Estimates from a network trained on simulations for materials that may not exist (not first-principles results)

Compound	Symmetry	Theory	Average electron effective mass [m_e]
triclinic BiMg3O5	P1, No. 1	ML-r2SCAN+rVV10	1.11
tetragonal calcium lanthanum sulfide (CaLa2S4)	I-42d, No. 122	ML-r2SCAN+rVV10	0.82
monoclinic Ba2ScSbO6	P2_1/c, No. 14	ML-r2SCAN, without spin-orbit coupling, over all directions	0.63
tetragonal copper tungsten sulfide (Cu2WS4)	P-42c, No. 112	ML-r2SCAN+rVV10	1.41